In place of calculations or measurements, all entries below give a machine-learned model's estimate of what the named method would yield. Some random noise has been added.

Within the surrogate r2SCAN approximation, the best-site segregation energy for sodium at an interstitial site in the interfacial region of ScPt$_3$ (relaxed from COD 1523300)/Si (100) (remark: an idealized interface) takes the value -1.42 eV.
Going by surrogate r2SCAN, the relaxed work of separation (cost per unit area of detaching the film, with the impurity on the more favourable face) for the Ag (001)/IrO$_2$ (100) (rutile structure) junction incorporating aluminum at 0.40 monolayer coverage (remark: not checked against measurements) should be 1.33 J/m2.
Next is the nearest-neighbour configuration of the Mo monovacancy and one phosphorus atom in place of a host Mo atom in 1L MoSe$_2$, where surrogate HSE06 puts the binding energy (separated minus paired, all defects neutral) at 2.06 eV.
Estimated binding energy (positive if they attract) (between neutral defects) for Pt on Ge's site next to interstitial Mo in diamond-cubic Ge (Fd-3m) (surrogate HSE06): about 1.8 eV.
Going by surrogate r2SCAN+rVV10, the relaxed adhesion energy (work per area to split the interface, minimized over which surface keeps the impurity) for the Cu (001)/Mo$_2$C (111) (ζ-Fe2N structure) junction incorporating fluorine impurities at 6.1e14 cm⁻² (remark: this method has passed no lab check, and failed one on pairs that react) should be 1.1 J/m2.
With surrogate r2SCAN, the work of adhesion (energy per area to part the interface into relaxed surfaces, leaving the impurity where the energy is lower) for the TiN (001)/La-terminated La$_2$SiO$_5$ (010) (X1 oxyorthosilicate structure) junction incorporating 0.38 ML of fluorine (remark: not checked against measurements) is about 1.5 J/m2.
The surrogate r2SCAN interface segregation energy (referenced to the dopant inside the semiconductor, negative if the best interface site attracts it) for the Ta$_5$Si$_3$/SiGe (100) heterointerface hosting one magnesium atom in place of a host Si atom (remark: an idealized interface) is about -2.0 eV.
